Estimates, from a fitted model

For each compound: ML-estimated band gap [eV]; ML-estimated elastic modulus [GPa]
Ba0.9Sr0.1ZrN2, 1.9 118
NbO0.89Br0.03N0.97, 2.1 306
CsDy0.45Tl0.45Cl3, 4.6 22.5
K2CuF2Br2, 2.2 28.6
RuAs4 (P-1, #2), 0.29 200
La3FeGa0.99Al0.01Se7, 1.2 61
Mg2Ge0.94Sn0.06, 0.62 100
KBiAs2Se6, 1.2 27.5
V1.92Ho0.08O5, 2.1 91
Co7SbAsO12, 2.5 153
P-1 MgSbH3O5, 4.5 128
CuRh0.88Mn0.12O2, 1.9 118
Ce5As2S9Cl3 (Pbcm, #57), 2.2 63
Al0.9Ga0.1Sb, 1.5 75
Cu0.95Ca0.05F2 (P2_1/c, #14), 3.7 76
As2P2F11O2, 6.3 16.4
Cd0.97Cu0.03S, 2.4 48.6
Li0.97Zn0.05Ge1.95Ga0.03N3 (Cmc2_1, #36), 3.8 216
Cd1.8Ca0.2NF, 2.5 100
KAlS3, 3.1 26.5
Li3Ce8V3O21, 2.0 118
Cu3Ga2Ge4O14, 3.3 146
Mg2Ge0.97Si0.03, 0.70 103
Rb2HfAg2S4, 2.8 35.7
Tl2Hg3O4, 2.0 33.3
NaScKSe3, 1.9 43.2
P2Te1.8Se0.2O9, 4.2 83
CuBi(TaS3)2, 0.70 65
La0.16Pr1.84Zn2GeO7, 4.1 131
Bi2MgRuO6, 0.75 136
BC0.25N0.75, 4.5 667
Cs0.34Li0.66F, 10.7 43.3